# Properties predicted by machine learning for materials that may not exist

compound  symmetry  system  theory  remark  result
Ta₂N(101̄0) on a tetragonal ZrO₂(100) substrate  -  -  ML-r²SCAN+rVV10  this method failed a lab check  work of separation 2.71 J/m²
V(110) on Nb2O5(111) (B-type pentoxide structure)  -  -  ML-r²SCAN+rVV10  this method failed a lab check  work of separation 3.24 J/m²
LiYF₄(101) covered by Ni(001)  -  -  ML-r²SCAN+rVV10 with HSE06 band edges  -  electron barrier 4.10 eV
Ti(0001) on Ti-ended PbTiO3(100) (tetragonal perovskite structure)  -  -  ML-r²SCAN+rVV10  this method failed a lab check  work of separation 3.16 J/m²
(100) tetragonal Rh₅La₂As₂ surface  P4/mmm  -  ML-r²SCAN  -  surface energy 1.28 J/m2
tetragonal NbFeMnCaN₄  P4̄2₁m  -  ML-r²SCAN  -  estimated band gap 0.00 eV
trigonal TaInBa₂O₆  P3̄m1  potassium-for-barium substitution (K_Ba)  an ML model of the study of a defect (r²SCAN, against HSE06's band edges, with one trapped carrier's self-interaction removed)  further charges may be stable  defect's formation energy in mid-gap, under the growth that favours it -0.64 eV
amorphous Co56Nb22Si13B9  -  -  ML-r²SCAN  a learned potential made the glass  density 8.10 g/cm³
monoclinic AgHo₂KO₄  P2₁/c  at 300 K  ML-r²SCAN  -  isotopically pure lattice thermal conductivity 4.3 W/(m K)
rhombohedral LaAlO₃(011̄2) on top of trigonal GeO₂(101̄1)  -  -  ML-r²SCAN+rVV10 with HSE06 band edges  -  valence offset (film less substrate) 2.39 eV
InGaAs (In content 25%)/Al₀.₈₇₅Ga₀.₁₂₅As₀.₄₃₇₅Sb₀.₅₆₂₅ heterojunction on InAs(001)  -  -  ML-HSE06+SOC  this method failed a lab check  hole barrier from the first layer into the second 0.18 eV
Pd₃Pb contact to ZnS(001)  -  -  ML-r²SCAN  -  interface energy 0.97 J/m²
NiBSe4  P21/c  -  ML-PBEsol  -  shear modulus 32.9 GPa
(103) tetragonal Sc₄B surface  I4/mmm  -  ML-r²SCAN  -  surface energy 1.31 J/m2
bilayer VMoS4  -  -  ML-r²SCAN+rVV10  this method failed a lab check  work of separation 0.367 J/m²
In₀.₆₈₇₅Ga₀.₃₁₂₅As₀.₅₆₂₅P₀.₄₃₇₅/In₀.₅Al₀.₅As₀.₅P₀.₅ heterojunction on In₀.₇₅Al₀.₂₅As(001)  -  -  ML-HSE06+SOC  this method failed a lab check  hole barrier from the first layer into the second 0.21 eV
rhombohedral Bi  R3̄m  dilute In impurity  ML-r²SCAN+rVV10  -  heat of solution from its element 0.29 eV
amorphous Hf49Fe28Ta23 oxide  -  -  ML-r²SCAN+rVV10  a learned potential made the glass  density 8.16 g/cm³
hexagonal CrGaCO  P6₃mc  -  ML-r²SCAN  -  mean lattice thermal conductivity with one isotope of each element at 300 K by the Boltzmann equation in r2SCAN 39 W/(m K)
AlGaSb (Al content 37.5%)/AlSb heterojunction on InP(001)  -  -  ML-HSE06+SOC  this method failed a lab check  hole barrier from the first layer into the second 0.31 eV
R-3m Bi2Te2Se(0001) on Fd-3m Si(110)  -  -  ML-r²SCAN+rVV10  this method failed a lab check  work of separation 0.69 J/m²
(112̄0) hexagonal MnCu₆O₈ surface  P6₃mc  -  ML-RPBE  -  adsorption energy of H by RPBE -1.34 eV
PtAu2Bi4  Cmmm  -  ML-r²SCAN+rVV10  -  bulk modulus 74 GPa
GaAs0.5625Sb0.4375/ZnTe on GaSb(110)  -  -  ML-HSE06+SOC  this method failed a lab check  electron barrier from the first layer into the second 1.28 eV